Surrogate-model predictions

According to estimated r²SCAN+rVV10, I4/mcm Ta2B(001) on Pm-3n Nb3Au(100) has a separation work of 4.81 J m⁻².
According to estimated r²SCAN+rVV10, Pm-3m NbRh3(110) on Pm-3m LaAlO3(110) (remark: this method failed a lab check: work of separation) has a separation work of 2.41 J m⁻².
According to estimated r²SCAN+rVV10, a Ga2AsP(100) [zincblende (110)]/PbTi3O7(100) junction has a separation work of 0.93 J m⁻².
At the estimated r²SCAN+rVV10 level, an InN(11-20)/CdSnP2(100) junction shows a separation work of 1.33 J m⁻².
According to estimated r²SCAN+rVV10, Al(001)/YVO4(100) (zircon structure) (remark: this method failed a lab check: a work of adhesion's change between two substrates) has an ideal work of separation (W_sep) of 0.78 J m⁻².
According to estimated r²SCAN+rVV10, Fm-3m Co2MnSi(111) on Fm-3m Li2Te(111) (remark: this method failed a lab check: work of separation) has a separation work of 1.25 J m⁻².
At the estimated r²SCAN+rVV10 level, La(111) on Ti2N(111) (anti-rutile structure) (remark: this method has passed no lab check, and failed one on pairs that react) shows an ideal work of separation (W_sep) of 2.24 J m⁻².
According to estimated r²SCAN+rVV10, a TiAl(110)/AgInTe2(001) junction (remark: this method failed a lab check: work of separation) has a separation work of 1.81 J m⁻².